compound, symmetry, system, functional, remark, result
BaPtBiSb, Cmcm, (011)-oriented surface, ML-r2SCAN+rVV10, -, surface energy 0.68 J/m²
ScInSe2, R3m, antisite scandium on the indium sublattice, ML-DFT-HSE06, further charges may be stable, transition level above valence band (+1/0) 0.30 eV
C6H6AgClO4, Cmcm, -, ML-r2SCAN and r2SCAN+rVV10, -, electronic permittivity 3.03
Ca(001) on top of β-YF3-structured YF3(010), -, -, ML-r2SCAN+rVV10, this method failed a lab check, work of separation 0.49 J/m²
Pd2TiTe6, C2/m, -, ML-r2SCAN+rVV10, -, bulk modulus 40.9 GPa
SrCu2Ga, P63/mmc, -, ML-DFT-r2SCAN, -, plasma frequency 5.74 eV
MgSnAuIn, F-43m, -, ML-DFT-r2SCAN, -, formation energy -0.14 eV per atom
MnZnCo2, I-4m2, -, ML-DFT-r2SCAN, -, shear modulus 75 GPa